Values estimated by a neural network for known or invented materials (not first-principles results):

Rh$_3$MnAs$_4$ in Pm, no. 6 by ML-r2SCAN, quasi-harmonic to first order => mean linear thermal expansion at 300 K by r2SCAN 11.8 10⁻⁶/K
Bi$_2$Co$_2$Zr$_{18}$P$_5$ in P4mm, no. 99 by ML-r2SCAN, quasi-harmonic to first order => mean linear thermal expansion at 300 K by r2SCAN 8.5 10⁻⁶/K
Ba2RuH6 in Fm-3m by ML-r2SCAN, quasi-harmonic to first order => mean linear thermal expansion at 300 K by r2SCAN 17.5 10⁻⁶/K
AuCu2Zn in Fm-3m by ML-r2SCAN, quasi-harmonic to first order => mean linear thermal expansion at 300 K by r2SCAN 18.5 10⁻⁶/K
TeV$_3$B$_8$ in P2/m, no. 10 by ML-r2SCAN, quasi-harmonic to first order => mean linear thermal expansion at 300 K by r2SCAN 7.2 10⁻⁶/K
AlAcO$_3$ in Pnma, no. 62 by ML-r2SCAN => mean linear thermal expansion at 300 K 8.4 ppm/K
Bi$_4$Au$_3$Lu$_3$ in I$\bar{4}$3d, no. 220 by ML-r2SCAN, quasi-harmonic to first order => mean linear thermal expansion at 300 K by r2SCAN 15.7 10⁻⁶/K
NiSiS in P2$_1$3, no. 198 by ML-r2SCAN+rVV10 => mean linear thermal expansion at 300 K 7.8 ppm/K
Cr$_2$Ta$_2$Sc$_6$Te$_4$O$_{25}$ in P222, no. 16 by ML-r2SCAN+rVV10 => mean linear thermal expansion at 300 K 5.2 ppm/K
Hf3Cr2Ga2Cu4Sn in P4mm by ML-r2SCAN, quasi-harmonic to first order => mean linear thermal expansion at 300 K by r2SCAN 12.7 10⁻⁶/K
AlLaBaO$_4$ in P2$_1$2$_1$2$_1$, no. 19 by ML-r2SCAN => mean linear thermal expansion at 300 K 10.7 ppm/K
Bi$_6$Sc$_2$Mg$_3$SrO$_{16}$ in R$\bar{3}$, no. 148 by ML-r2SCAN, quasi-harmonic to first order => mean linear thermal expansion at 300 K by r2SCAN 9.6 10⁻⁶/K